Read every value below as a machine-learned estimate of what the stated method would give, not as a calculation or measurement. Some random noise has been added.

With exchange and correlation described by surrogate HSE06, the pairing energy (neutral pair from neutral constituents, positive if bound) for a Cd_Si-Sc_Hf pair in tetragonal HfSiO4 (I41/amd) is about 0.1 eV.
In this work, the binding energy (positive if they attract) (between neutral defects) for the zirconium-cadmium pair (Zr_{i}–Cd_{Al}) in B3 AlAs at the surrogate HSE06 level is 1.86 eV.
With exchange and correlation described by surrogate HSE06, the E$_{bind}$ (positive means attraction) for neutral pair from neutral constituents for Ru in an interstitial position next to Hf in an interstitial position in B3 aluminum arsenide is 1.57 eV.
We consider interstitial Pd next to interstitial vanadium in zinc-blende InP (F-43m), for which the surrogate HSE06 binding energy (positive if they attract) (between neutral defects) is about 1.8 eV.
With exchange and correlation described by surrogate HSE06, the pair binding energy (neutral defects, positive if bound) for Ca on C's site next to Sr on C's site in C (Fd-3m) is 4.2 eV.
The pairing energy (isolated defects minus complex) for neutral pair from neutral constituents for Nb on La's site next to interstitial Li in rhombohedral LaAlO3 (R-3c), according to surrogate HSE06, is 2.41 eV.
Within surrogate HSE06, the E$_{bind}$ for neutral defects (energy cost of separating the pair) for As on Se's site next to interstitial H in zinc-blende ZnSe (F-43m) comes to 3.12 eV.
If surrogate HSE06 is used for a vacancy of Sc next to Mn on Sc's site in cubic Sc2O3 (Ia-3), the resulting binding energy (positive if they attract) (between neutral defects) is 1.9 eV.
If you need the pairing energy (isolated neutral defects minus neutral pair, positive if bound) for Ru substituting for Mo as a nearest neighbour of the S monovacancy in 1L MoS2, surrogate HSE06 gives about 2.2 eV.
Applied to a niobium–nickel defect pair (Nb_i–Ni_i) in tetragonal germanium oxide, surrogate HSE06 gives the binding energy (positive if bound) for neutral pair from neutral constituents as 0.7 eV.
According to surrogate HSE06, the complex binding energy (neutral defects, positive if bound) for interstitial Li next to interstitial N in InGaZnO4 (P2/m, an ordered alloy) equals 2.4 eV.
We consider the (Te_P–Ti_In) defect complex in InP, for which the surrogate HSE06 binding energy (positive if they attract) (between neutral defects) is 0.41 eV.
For reference, the surrogate HSE06 E_b (> 0 is attractive) for neutral defects for a complex of interstitial ruthenium and interstitial molybdenum in hafnon (hafnium silicate) is 1.0 eV.
We report the surrogate HSE06 binding energy (positive if they attract) (between neutral defects) for the copper–manganese complex (Cu(i)–Mn(i)) in monoclinic Ga2O3 as about -0.3 eV.
Within surrogate HSE06, the pairing energy (neutral pair from neutral constituents, positive = bound) for the As–Sc complex (As_Zr–Sc_i) in monoclinic ordered Hf0.5Zr0.5O2 (Pc, #7, chemically ordered alloy) comes to about 3.4 eV.
We consider the Mn–W complex (Mn_i–W_i) in zinc blende boron arsenide, for which the surrogate HSE06 pair binding energy for neutral pair from neutral constituents (positive means attraction) is 1.0 eV.
For reference, the surrogate HSE06 binding energy of the complex (positive means attraction) for neutral pair from neutral constituents for S in an interstitial position paired with a substitutional In impurity at the Zn site (S_i–In_Zn) in B4 zinc oxide is 1.8 eV.
